# Surrogate-model predictions for real and hypothetical materials (not calculations)

Q: What does ML-HSE06 hybrid DFT give for Li on Zn's site in ZnSe [P63mc] (remark: further charges may be stable)?
A: The transition level ε(-1/0) measured from the VBM is 0.09 eV.